Approximate values from a learned model for possibly hypothetical materials (not simulated directly)

We ran ML-HSE on orthorhombic CaTm2P2PdO10 (Imma, no. 74) and found that its electronic permittivity is 3.4.

We ran ML-r²SCAN on monoclinic Cd2Ti3O8 (C2/m, no. 12) and found that its electronic permittivity is 5.1.

When orthorhombic Ba2TeCl2 (Pnma, no. 62) is calculated with ML-r²SCAN, the electronic permittivity by r2SCAN is 4.1.

We ran ML-HSE on cubic Ba2YPaO6 (Fm-3m, no. 225) and found that its electronic permittivity is 3.8.

When orthorhombic LaBS3 (Pna21, no. 33) is calculated with ML-r²SCAN, the electronic permittivity is 5.9.

When Zn14FeP14O50 (P21) is calculated with ML-r²SCAN, the electronic permittivity is 2.9.

When tetragonal Nb2BaO6 (P42/mnm, no. 136) is calculated with ML-r²SCAN, the electronic permittivity by r2SCAN is 5.1.

When Ni2Fe(AsO4)2 (P-1) is calculated with ML-r2SCAN+U and HSE06, the electronic permittivity is 3.5.

We ran ML-r2SCAN and r2SCAN+rVV10 on orthorhombic Mg5Hg2Ge2Se11 (Cmc21, no. 36) and found that its electronic permittivity is 6.1.

We ran ML-r2SCAN+U and HSE06 on monoclinic La2FeAlO6 (P21/c, no. 14) and found that its electronic permittivity is 4.7.

We ran ML-r2SCAN+U on triclinic Li2Cu6Bi3GeO12 (P-1, no. 2) and found that its electronic permittivity is 5.8.

When orthorhombic KBa3SiS3 (Pban, no. 50) is calculated with ML-r2SCAN and r2SCAN+rVV10, the electronic permittivity is 5.1.

When CeGdTh12CNO32 (P-1) is calculated with ML-r²SCAN, the electronic permittivity is 4.7.

We ran ML-HSE on cubic MgW(PO4)2 (Im-3m, no. 229) and found that its electronic permittivity is 3.2.

We ran ML-r²SCAN on monoclinic ordered Ba2.5Ca4.5Si4 (C2, no. 5) and found that its electronic permittivity is 14.

When cubic ordered Mg0.75Zn0.25Se (P-43m, no. 215) is calculated with ML-r²SCAN, the electronic permittivity by r2SCAN is 4.7.

We ran ML-HSE on monoclinic CeAl3P7O25 (P21, no. 4) and found that its electronic permittivity is 3.0.

When rhombohedral TlBiSeS (R3m, no. 160) is calculated with ML-HSE, the electronic permittivity is 14.

We ran ML-r²SCAN on NaLaSe2 (R-3m) and found that its electronic permittivity by r2SCAN is 5.4.

We ran ML-HSE on MgSiS3 (Pbcn) and found that its electronic permittivity is 4.5.

We ran ML-r²SCAN on orthorhombic ordered CsBa1.5Sr0.5Ag3Se4 (Pnma, no. 62) and found that its electronic permittivity is 6.2.

We ran ML-r²SCAN on orthorhombic ordered Zn0.875Cd0.125S (Immm, no. 71) and found that its electronic permittivity by r2SCAN is 5.9.

When monoclinic ZrBe5CSeO9 (P21/m, no. 11) is calculated with ML-HSE, the electronic permittivity is 3.6.

We ran ML-r²SCAN on triclinic ordered Si0.75Sn0.25Be2Te3 (P1, no. 1) and found that its electronic permittivity by r2SCAN is 9.